Estimated by a model fitted to DFT

Task: estimate the estimated r2SCAN+rVV10 result for NbGe₂(10-10) on a LaGa₂(10-11) substrate.
Answer: interface separation energy 2.2 J/m^2

Q: What does estimated r2SCAN+rVV10 give for Mo₂B(211) on a PrPt₂(110) substrate?
A: The interface separation energy is 3.7 J/m^2.

Q: What does estimated r2SCAN+rVV10 give for P6/mmm MgB2(10-11) on P63/mmc Co(10-11)?
A: The interface separation energy is 3.5 J/m^2.

Task: estimate the estimated r2SCAN+rVV10 result for MoSi₂(110) on a HfB₂(10-11) substrate.
Answer: interface separation energy 3.8 J/m^2

Task: estimate the estimated r2SCAN+rVV10 result for MnPt(110) on a Ti₂N(110) substrate.
Answer: interface separation energy 4.1 J/m^2

Q: What does estimated r2SCAN+rVV10 give for Tm₂O₂S(01-11) on a XeIF₇(001) substrate?
A: The interface separation energy is 0.5 J/m^2.

Q: What does estimated r2SCAN+rVV10 give for Cmcm YGe3(010) on R-3m Bi4Te3(10-11) (remark: this method failed a lab check: work of separation)?
A: The interface separation energy is 1.6 J/m^2.

Task: estimate the estimated r2SCAN+rVV10 result for Pd₁₃Te₃(111) on a LaRu₂(111) substrate.
Answer: interface separation energy 3.7 J/m^2

Task: estimate the estimated r2SCAN+rVV10 result for Sb₂Te(0001) on a CaCN₂(01-12) substrate (remark: this method failed a lab check: work of separation).
Answer: interface separation energy 0.3 J/m^2

Task: estimate the estimated r2SCAN+rVV10 result for TbZn(100) on a CdCN₂(01-12) substrate (remark: this method failed a lab check: work of separation).
Answer: interface separation energy 2.1 J/m^2

Q: What does estimated r2SCAN+rVV10 give for cubic CdS(100) on an orthorhombic SrZrO₃(010) substrate?
A: The interface separation energy is 1.1 J/m^2.

Q: What does estimated r2SCAN+rVV10 give for Ca(111) on a Pb-terminated PbTiO₃(100) substrate (remark: this method failed a lab check: a work of adhesion's change between two substrates)?
A: The work of interfacial separation per unit area is 1 J/m^2.

Task: estimate the estimated r2SCAN+rVV10 result for P63/mmc Ru(10-11) on Pm-3m FeCo(110).
Answer: interface separation energy 5 J/m^2

Q: What does estimated r2SCAN+rVV10 give for TaSb₂(001) on an AlInN₂(100) [wurtzite (11-20)] substrate (remark: this method failed a lab check: work of separation)?
A: The interface separation energy is 2.5 J/m^2.

Task: estimate the estimated r2SCAN+rVV10 result for CaGa₂As₂(10-14) on a RbLuO₂(10-14) substrate.
Answer: interface separation energy 0.7 J/m^2

Task: estimate the estimated r2SCAN+rVV10 result for MoSi₂(101) on a Ni₃S₂(21-31) substrate.
Answer: interface separation energy 1.8 J/m^2